Neural-network predictions for materials that may not exist (not simulated directly)

Within ML-r2SCAN+rVV10, La3Sb5Te9S3 in P63/mmc (temperature: 300) is found to have an average lattice thermal conductivity κ_L at 300 K without isotope scattering (Boltzmann transport equation, r2SCAN) of 0.87 W/(m·K). Within ML-r2SCAN+rVV10, amorphous Ta66Ca27Ni7 oxide (remark: a learned potential made the glass) is found to have a material density of 6.77 g/cm³.